Surrogate-model predictions

Co(10-10) (P6<sub>3</sub>/mmc) deposited on MgBr<sub>2</sub>(0001) (P-3m1) by estimated r2SCAN+rVV10 (remark: this method failed a lab check: work of separation) -> work of separation 0.23 J m-2
I41/amd Sn(110) on Fm-3m CaSe(100) by estimated r2SCAN+rVV10 (remark: this method failed a lab check: work of separation) -> work of separation 0.45 J m-2
NiSi(001) (Pnma) deposited on TiSi(210) (Pnma) by estimated r2SCAN+rVV10 -> work of separation 3.24 J m-2
YB<sub>12</sub>(110) (Fm-3m) deposited on NaBr(110) (Fm-3m) by estimated r2SCAN+rVV10 (remark: this method failed a lab check: work of separation) -> work of separation 0.6 J m-2
Ca(111) deposited on B-terminated TaB<sub>2</sub>(0001) (aluminium diboride structure) by estimated r2SCAN+rVV10 (remark: this method has passed no lab check, and failed one on pairs that react) -> work of separation 2.96 J m-2
Pb(111) deposited on BaO-terminated BaSnO<sub>3</sub>(001) (cubic perovskite structure) by estimated r2SCAN+rVV10 (remark: this method failed a lab check: a work of adhesion's change between two substrates) -> work of separation 0.54 J m-2
Nb(100) (Im-3m) deposited on AlB<sub>2</sub>(10-12) (P6/mmm) by estimated r2SCAN+rVV10 -> work of separation 4.17 J m-2
Pt(111) deposited on Ni<sub>2</sub>Si(210) (Co2Si structure) by estimated r2SCAN+rVV10 (remark: this method has passed no lab check, and failed one on pairs that react) -> work of separation 4.21 J m-2
Cmcm LaRh(010) on Cmcm ScSi(001) by estimated r2SCAN+rVV10 -> work of separation 1.44 J m-2
CrB<sub>4</sub>(100) (Pnnm) deposited on CoGe<sub>2</sub>(111) (Cmce) by estimated r2SCAN+rVV10 -> work of separation 3.75 J m-2
Ag(111) (Fm-3m) deposited on LaYO<sub>3</sub>(110) (Pnma) by estimated r2SCAN+rVV10 (remark: this method failed a lab check: work of separation) -> work of separation 0.77 J m-2
MoP(10-11) (P-6m2) deposited on PtCoO<sub>2</sub>(01-12) (R-3m) by estimated r2SCAN+rVV10 -> work of separation 2.63 J m-2
Nb<sub>3</sub>Pt(110) (Pm-3n) deposited on YB<sub>12</sub>(110) (Fm-3m) by estimated r2SCAN+rVV10 -> work of separation 5.2 J m-2
Cu<sub>3</sub>Au(111) (Pm-3m) deposited on Ti<sub>2</sub>AlN(0001) (P6<sub>3</sub>/mmc) by estimated r2SCAN+rVV10 -> work of separation 4.23 J m-2
ErMg(111) (Pm-3m) deposited on ThSe<sub>2</sub>(100) (Pnma) by estimated r2SCAN+rVV10 (remark: this method failed a lab check: work of separation) -> work of separation 2.02 J m-2
V(110) (Im-3m) deposited on Pd<sub>20</sub>Te<sub>7</sub>(11-20) (R-3) by estimated r2SCAN+rVV10 -> work of separation 4.09 J m-2